Estimated by a model fitted to DFT

surrogate HSE06 gives a nearest-neighbor pair of Ca at a Hf site and an As_Hf substitution in baddeleyite-type HfO2 a neutral binding energy of 2.88 eV. ML-HSE06 gives the nearest-neighbour configuration of a single As atom replacing Si and substitutional H on the Si site in 4H-SiC a binding energy (attraction positive) for As_Si(+1) + H_Si(-3) → As_Si–H_Si(-2) of 1.47 eV. surrogate HSE06 predicts that a Ga_Zr substitution beside substitutional As on the O sublattice in monoclinic ZrO2 (space group P21/c) (remark: shallow levels aren't counted) has a thermodynamic +6/+4 level above the valence band of 0.84 eV. estimated HSE06 predicts that interstitial C beside Zn in place of one Al atom in wurtzite AlN has a complex binding energy, Zn_Al(-1) + C_i(+2) → Zn_Al–C_i(+1) of 1.93 eV. ML-HSE06 predicts that W on the Zn sublattice as a nearest neighbour of the Fe_Zn substitutional defect in InGaZnO4 (space group P2/m) (an ordered alloy) has a binding energy (positive if they attract) (Fermi level at the valence band's top) of -1.19 eV. estimated HSE06 predicts that one Li atom in place of a host Hf atom immediately neighbouring substitutional Ga on the Hf site in HfZrO4 (space group Pc) (an ordered alloy) (remark: shallow levels aren't counted) has a -2/-4 level relative to the VBM of 1.97 eV. estimated HSE06 predicts that Li on B's site next to Si on N's site in bulk hexagonal BN (remark: shallow levels aren't counted) has a ε(-1/-3) − E_V of 5.03 eV. surrogate HSE06 gives B replacing an Al atom next to a La atom occupying an Al site in alpha-Al2O3 a binding energy in the neutral charge state of 0.63 eV. estimated HSE06 predicts that the F_Si-S_Si pair in diamond cubic Si has a defect-pair binding energy for F_Si(0) + S_Si(+1) → F_Si–S_Si(+1) of 2.96 eV.